Task: estimate the ML-r2SCAN with HSE06 band edges result for H_{i} in HfNiO3 (space group R3c) (remark: further charges may be stable).
Answer: transition level above valence band (+1/0) 3.61 eV

Q: What does ML-r2SCAN with HSE06 band edges give for Cl_{S} in tetragonal PtS (remark: further charges may be stable)?
A: The transition level above valence band (+1/0) is 1.60 eV.

Task: estimate the ML-DD-RSH-CAM result for Nb_{La} in scheelite LaNbO4 (remark: further charges may be stable).
Answer: transition level above valence band (+1/0) 4.84 eV

Task: estimate the ML-r2SCAN with HSE06 band edges result for interstitial O in ScSbO4 (space group P2/c) (remark: further charges may be stable).
Answer: transition level above valence band (+1/0) 1.39 eV

Q: What does ML-DD-RSH-CAM give for Se vacancy in PtSeF2 (space group Pca21) (remark: further charges may be stable)?
A: The transition level above valence band (+1/0) is 0.73 eV.

Q: What does ML-r2SCAN with HSE06 band edges give for N_{O} in Ba4O10Sn3 (space group I4/mmm) (remark: further charges may be stable)?
A: The transition level above valence band (+1/0) is 1.27 eV.

Q: What does ML-hybrid DFT (HSE06) give for Cu_{i} in CdCu2GeO4 (space group C2/c) (remark: further charges may be stable)?
A: The transition level above valence band (+1/0) is 1.58 eV.

Task: estimate the ML-r2SCAN with HSE06 band edges result for Si_{Ga} in GaNO2Zn2 (space group Cmc21) (remark: further charges may be stable).
Answer: transition level above valence band (+1/0) 2.60 eV

Q: What does ML-r2SCAN with HSE06 band edges give for O_{i} in BiNb3Ni4O14 (space group P-1) (remark: further charges may be stable)?
A: The transition level above valence band (+1/0) is 1.11 eV.

Task: estimate the ML-r2SCAN with HSE06 band edges result for Al_{Mg} in C4CaMg3O12 (space group R32) (remark: further charges may be stable).
Answer: transition level above valence band (+1/0) 5.75 eV

Q: What does ML-hybrid DFT (HSE06) give for a vanadium substitutional on Si in Ba2O8Si3 (space group P21/c) (remark: further charges may be stable)?
A: The transition level above valence band (+1/0) is 2.80 eV.

Task: estimate the ML-r2SCAN with HSE06 band edges result for H_{S} in AgCrS (space group P213) (remark: further charges may be stable).
Answer: transition level above valence band (+1/0) 0.62 eV